At the ML-r2SCAN+rVV10 level, C₁₀H₁₃FZr₄O in Cc shows a hole mass of 6.9 m_e.
According to ML-DFT-r2SCAN, K₃Ta₃O₆(BO₃)₂ in P6̄2m has a mean electron mass of 0.61 electron masses.
According to ML-DFT-r2SCAN, Rb₂Cd₂Si₂O₇ in P3̄1m has a hole mass of 2.47 m_e.
At the ML-DFT-r2SCAN level, the V_C[0] defect in SiC in Pbca (C-rich limit) shows a defect formation energy of 4.37 eV.
According to ML-HSE06+SOC, In0.375Al0.3125Ga0.3125Sb/Cd0.375Mg0.625Se on ZnTe(001) (remark: this method failed a lab check) has an electron barrier from the first layer into the second of -0.34 eV.
According to ML-r2SCAN+rVV10, the (101̄1) PbAlTe₂ surface in R3̄m has a work function of 4.27 eV.
According to ML-RPBE, the (110) Fe₂ZrMn surface in Fm3̄m has an adsorption energy of N by RPBE of -1.88 eV.
At the ML-r2SCAN with HSE06 band edges level, the O_S defect in MgMo₃S₄ in P1̄ (at the allowed chemical potentials that minimize its formation energy) (remark: further charges may be stable) shows a formation energy with Fermi level in mid gap of 1.21 eV.
According to ML-r2SCAN+rVV10, LuBe₃BrCl₈ in C2 has a hole mass of 7.8 m_e.
At the ML-DFT-r2SCAN level, HgBeS2 in I-42d shows a hole mass of 0.89 m_e.
At the ML-DFT-r2SCAN level, Ac₃O₄F in P4/mmm (remark: without LO-TO splitting) shows a top optical phonon of 482 cm⁻¹.
At the ML-r2SCAN+rVV10 level, melt-quenched amorphous TaScMgOx (Ta:Sc:Mg = 87:10:3) (remark: a learned potential made the glass) shows a Young's modulus of 95 GPa.